ML-r2SCAN predicts that amorphous Al29Co41Si17H13 at 2.636 g/cm³ (remark: a learned potential made the glass) has a static relative permittivity of 15.6.

ML-r²SCAN+rVV10 predicts that Mg4KSbTe3 (P-3m1) (temperature: 300) has a κ_L (avg., isotopically pure, 300 K, r2SCAN-BTE) of 3.22 W/mK.

ML-r²SCAN+rVV10 gives 2L-LiBrO2 (remark: this method failed a lab check) a separation work of 0.321 J/m².

ML-r²SCAN+U, with HSE06's ε∞ predicts that MgNi2O3 (Immm) has a total (electronic + ionic) dielectric constant of 10.7.